At the ML-r2SCAN+rVV10 level, a film of Cd(0001) on NaTaO$_{3}$(120) (remark: this method failed a lab check) shows a work of separation (WoS) of 0.4 J m-2.